Values estimated by a neural network for real and hypothetical materials (not first-principles results)

## Pt (111)/AlPO4 (10−12) interface
ML-r2SCAN+rVV10 with HSE06 band edges results
n-type barrier height: 3.72 eV

## CuZn (110)/InTaO4 (010) interface
ML-r2SCAN+rVV10 with HSE06 band edges results
n-type barrier height: 1.84 eV

## Cd2SeTe (110) covered by TaIr3
ML-r²SCAN results
energy per unit interface area: 1.65 J/m^2

## K2MoO4 (Fddd)
ML-r²SCAN results
shear modulus: 10.8 GPa